Rough figures, taken from calculations and perturbed at random

With approximate HSE06, we obtain for a nearest-neighbor pair of Si substituting for Hf and a C atom occupying an O site in ferroelectric orthorhombic HfO2 (remark: some electrons of C_O–Si_Hf(-4) may be the host's own) a binding energy when E_F lies at the conduction band's bottom of -0.1 eV.